| crystal | method | remark | density [g/cm³] |
|---|---|---|---|
| melt-quenched amorphous Si0.68Ti0.17Al0.09Ta0.06O1.98 | ML-r2SCAN+rVV10 | a learned potential made the glass | 2.76 |
| a-Fe0.67Co0.21B0.12 | ML-r2SCAN | a learned potential made the glass | 7.72 |
| amorphous Fe69Ti26Al5 oxide | ML-r2SCAN+rVV10 | a learned potential made the glass | 4.69 |
| amorphous Al51Bi27Zr22 oxide | ML-r2SCAN+rVV10 | a learned potential made the glass | 5.60 |
| melt-quenched amorphous Se0.56As0.31Sb0.08Ga0.05 | ML-r2SCAN+rVV10 | a learned potential made the glass | 4.64 |
| melt-quenched amorphous W0.81Nb0.19O2.91 | ML-r2SCAN+rVV10 | a learned potential made the glass | 5.03 |
| melt-quenched amorphous Te0.49Si0.26Ge0.25 | ML-r2SCAN+rVV10 | a learned potential made the glass | 4.70 |
| melt-quenched amorphous Zr0.46Nb0.36Al0.11Ta0.07O2.16 | ML-r2SCAN+rVV10 | a learned potential made the glass | 5.14 |
| amorphous Al85Mg15 oxynitride with 17% N | ML-r2SCAN+rVV10 | a learned potential made the glass | 3.07 |
| melt-quenched amorphous Te0.53Ge0.22In0.21Se0.04 | ML-r2SCAN+rVV10 | a learned potential made the glass | 5.62 |
| a-Co0.57Ti0.22Ga0.21 | ML-r2SCAN | a learned potential made the glass | 7.70 |
| amorphous Lu40Cu41P19 oxide | ML-r2SCAN+rVV10 | a learned potential made the glass | 6.74 |
| melt-quenched amorphous Zn0.4Ga0.26W0.19Sn0.15O1.66 | ML-r2SCAN+rVV10 | a learned potential made the glass | 5.99 |
| amorphous Si87Al13 oxynitride with 79% N | ML-r2SCAN+rVV10 | a learned potential made the glass | 2.97 |
| melt-quenched amorphous Ca0.72Si0.17Ta0.11O1.33 | ML-r2SCAN+rVV10 | a learned potential made the glass | 3.65 |
| a-Ni0.92Y0.08 | ML-r2SCAN | a learned potential made the glass | 8.49 |